Learned estimates of DFT results for materials that may not exist (not first-principles results).

With ML-HSE06, we obtain for the (11-20) surface of Nd3CuCrS7 (#173) (from the bulk band edges) (remark: 4f levels left out) a VBM depth below vacuum of 4.46 eV. Calculations on the (111) surface of Pb2ScSbO6 (#205) (from the bulk band edges) with ML-HSE06 yield a VBM depth below vacuum of 6.17 eV. Calculations on the (100) surface of Be2HfO4 (C222) (from the bulk band edges) with ML-r2SCAN yield a VBM depth below vacuum of 6.76 eV. Calculations on the (100) surface of Ni2FeSbO6 (#87) (from the bulk band edges) with ML-HSE06 yield a VBM depth below vacuum of 7.90 eV. With ML-HSE06, we obtain for the (11-1) surface of ZnGa2SO6 (C2/c) (from the bulk band edges) a VBM depth below vacuum of 7.82 eV. With ML-r2SCAN, we obtain for the (10-12) surface of CaMg5N4 (#194) (from the bulk band edges) a VBM depth below vacuum of 3.62 eV. Calculations on the (102) surface of AuIn5Se8 (#111) (from the bulk band edges) with ML-HSE06 yield a VBM depth below vacuum of 5.99 eV. Calculations on the (10-11) surface of InCr2VO6 (#146) (from the bulk band edges) with ML-HSE06 yield a VBM depth below vacuum of 5.92 eV.